crystal; symmetry; theory; average electron effective mass [m₀]
Mn9H18C2N9; P-1, no. 2; ML-r²SCAN+rVV10; 1.99
ordered Zr0.5Ti0.5S2; P2/m, no. 10; ML-r²SCAN+rVV10; 0.67